Calculated results with some random noise added

Crystal; Space group; System; Functional; Remark; Result
cubic yttrium oxide; Ia-3, cubic; Hf-O pair (Hf_Y–O_i); approximate HSE06; -; transition level above valence band (-1/-2) 5.26 eV
rutile titanium dioxide; -; F-Nb pair (FO–NbTi); approximate HSE06; sensitive to the host's soft mode; binding energy (positive if they attract) (F_O(0) + Nb_Ti(+1) → F_O–Nb_Ti(+1)) -0.47 eV
rutile tin dioxide; P4_2/mnm, tetragonal; In-In pair (InSn–InSn); approximate HSE06; -; binding energy (positive if they attract) (In_Sn(0) + In_Sn(0) → In_Sn–In_Sn(0)) 0.48 eV
monoclinic HfO2; P21/c; Ca on Hf's site next to Ti on Hf's site; approximate HSE06; "the host may rearrange around Ca_Hf–Ti_Hf(+1); the host may rearrange around Ca_Hf(0)"; binding energy (positive if they attract) (Ca_Hf(0) + Ti_Hf(+1) → Ca_Hf–Ti_Hf(+1)) 0.17 eV
2H-WS2; P63/mmc; O on S's site next to O on S's site; approximate HSE06; -; binding energy (positive if they attract) (between neutral defects) 0.11 eV
4H-silicon carbide; P6_3mc, hexagonal; Be-Sc pair (BeSi–ScSi); approximate HSE06; Be_Si–Sc_Si can rearrange into a lower defect; binding energy (positive if they attract) (Be_Si(-2) + Sc_Si(-1) → Be_Si–Sc_Si(-3)) -0.52 eV
gallium nitride (GaN); -; Al-P pair (AlGa–PN); approximate HSE06; -; binding energy (positive if they attract) (between neutral defects) -0.66 eV
h-BN; P63/mmc; C on N's site; approximate HSE06; -; transition level above valence band (0/-1) 2.26 eV
sphalerite (zinc sulfide); -; substitutional Ag impurity at the Zn site (AgZn); approximate HSE06; -; transition level above valence band (+1/0) -0.02 eV
beta-silicon nitride; P6_3/m, hexagonal; Mg-O pair (Mg_Si–O_i); approximate HSE06; "the host may rearrange around Mg_Si–O_i(-4); Mg_Si–O_i(-4) may not be converged; Mg_Si–O_i can rearrange into a lower defect"; transition level above valence band (-2/-4) 3.66 eV
HfSiO4; I41/amd; Hf vacancy; approximate HSE06; -; transition level above valence band (0/-2) 1.42 eV
hexagonal lanthanum oxide; -; Ge-vacancy pair (GeLa–VLa); approximate HSE06; "the host may rearrange around Ge_La–v_La(0); Ge_La–v_La can rearrange into a lower defect"; transition level below conduction band (0/-2) 4.29 eV
HZO (HfZrO4); Pc, monoclinic; Mg-N pair (MgHf–NO), an ordered alloy; approximate HSE06; -; transition level below conduction band (+3/+2) 4.14 eV
silicon (Si); -; Zn interstitial migration, net charge 0; approximate r2SCAN; -; migration barrier (in all three dimensions) 1.32 eV
cubic boron arsenide; -; As-As pair (AsB–AsB); approximate HSE06; -; binding energy (positive if they attract) (As_B(+1) + As_B(+1) → As_B–As_B(+2)) -0.47 eV
zinc-blende SiGe; -; C-vacancy pair (CSi–VGe), an ordered alloy; approximate HSE06; "C_Si–v_Ge(0) can rearrange into a lower defect; C_Si(0) can rearrange into a lower defect; v_Ge(0) can rearrange into a lower defect"; binding energy (positive if they attract) (between neutral defects) -0.11 eV
tantalum (Ta); Im-3m, cubic; migration of the Ge_Ta–v_Ta pair, bcc; approximate r2SCAN; -; migration barrier (in all three dimensions) 0.57 eV
alpha-quartz silica; P3_221, trigonal; C-C pair (CSi–CSi); approximate HSE06; "C_Si–C_Si(0) may not be converged; the host may rearrange around C_Si–C_Si(-1)"; transition level above valence band (0/-1) 6.48 eV
diamond-cubic Ge; Fd-3m; vacancy of Ge next to interstitial F; approximate HSE06; -; binding energy (positive if they attract) (v_Ge(-1) + F_i(+1) → v_Ge–F_i(0)) 1.88 eV
monoclinic gallium oxide; -; N-N pair (NO–NO); approximate HSE06; -; transition level above valence band (+2/0) 1.94 eV
gallium arsenide (GaAs); -; In-vacancy pair (InGa–VAs); approximate HSE06; v_As can rearrange into a lower defect; binding energy (positive if they attract) (between neutral defects) 1.19 eV
monoclinic ZrO2; P21/c; Ge on Zr's site next to Ge on Zr's site; approximate HSE06; -; binding energy (positive if they attract) (between neutral defects) 0.29 eV
alpha-alumina; R-3c, rhombohedral; La-Ti pair (LaAl–TiAl); approximate HSE06; -; transition level above valence band (0/-1) 5.52 eV
C; Fd-3m; Be on C's site next to O on C's site; approximate HSE06; -; transition level above valence band (0/-1) 1.8 eV
CdTe; F-43m; Fe migration by the interstitial mechanism, zinc-blende, charge +1, unpaired electrons: 3; approximate r2SCAN; The search reached its limit of time before it had tried every likely hop, so a lower path is likelier than usual; migration barrier (in all three dimensions) 0.41 eV
CaF2; Fm-3m; La on Ca's site next to a vacancy of F; approximate HSE06; -; binding energy (positive if they attract) (La_Ca(0) + v_F(-1) → La_Ca–v_F(-1)) 0.74 eV
zinc oxide (ZnO); -; Mg-Na pair (MgZn–NaZn); approximate HSE06; a level of Mg_Zn–Na_Zn(0) may be missing; transition level above valence band (0/-1) 0.07 eV
TiN; Fm-3m; C migration by the vacancy mechanism, rock-salt, on N's site, paired with a vacancy of N; approximate r2SCAN; -; migration barrier (in all three dimensions) 3.98 eV
rhombohedral lanthanum aluminate; -; Mg-vacancy pair (MgAl–VO); approximate HSE06; -; binding energy (positive if they attract) (Fermi level at mid-gap) 0.74 eV
Si2N2O; Cmc21; Cr migration by the interstitial mechanism, orthorhombic, charge +1, unpaired electrons: 5; approximate r2SCAN; -; migration barrier (along [0 0 1]) 0.17 eV